ML estimates for materials that may not exist (not first-principles results)

ML-r²SCAN+rVV10 gives I-42d MgSiAs2(001) on C2/m Zn2V2O7(021) a shortest interatomic distance across the interface of 1.74 Å.